Estimated by a model fitted to DFT

* baddeleyite-type HfO2, H_i-Li_i complex: ML-estimated HSE06 binding energy of the pair in charge state +2 -0.09 eV
* 3C-SiC [F-43m], 1NN complex of interstitial Li with the Al-on-C substitution: ML-estimated HSE06 neutral binding energy 1.86 eV